# Predictions of a model fitted to DFT for known or invented materials (not simulated directly)

crystal, space group, functional, electronic polarizability [Å³ per formula unit]
Au2CoGeS4, "P-1, triclinic", ML-r2SCAN and PBEsol+U, 31.7
SrGa2SiS6, P1, ML-r2SCAN, 31.2
AgLaCoWO6, "P21, monoclinic", ML-r2SCAN+U and HSE06, 16.6
Ca4Sb2Te, "I-42d, tetragonal", ML-r2SCAN and r2SCAN+rVV10, 36.0
CsHf2(VO4)3, "R-3c, rhombohedral", ML-r2SCAN, 33.0
AgCd2GeCl8, "P-1, triclinic", ML-HSE06, 34.5
TmAlCO, P63mc, ML-HSE06, 7.5
Ga5Co5S6O9, "Pnn2, orthorhombic", ML-HSE06, 54.6